At the ML-r²SCAN, quasi-harmonic to first order level, HfCoN in I41md shows a mean linear thermal expansion coefficient at 300 K from r2SCAN of 5.8 10⁻⁶/K. At the ML-r²SCAN+U level, the neutral Zn vacancy (VZn) in zinc manganite (ZnMn2O4) in I41/amd (zinc-rich environment) shows a formation energy of 4.00 eV. At the ML-r2SCAN level, BaPb/HfO2 (remark: a learned potential made the glass) shows an unrelaxed interfacial separation energy per unit area of 1.86 J m⁻². At the ML-HSE06 level, ZnCrGe2O6 in P21/c shows a predicted band-gap energy of 1.87 eV. According to ML-r²SCAN+rVV10 with HSE06 band edges, GaSe monolayer contacted by Co(0001) (remark: this method failed a lab check) has an n-type Schottky barrier of 0.74 eV. According to ML-r2SCAN, YCo6Sn in Fm-3m has a predicted band-gap energy of 0.00 eV. At the ML-r2SCAN level, crystalline TiC/SiO2 (remark: a learned potential made the glass) shows an unrelaxed interfacial separation energy per unit area of 0.81 J m⁻². According to ML-r²SCAN+rVV10, C10H16ClB2O4Sb in P-1 has an effective mass of a hole (m*h) of 8.1 m_e.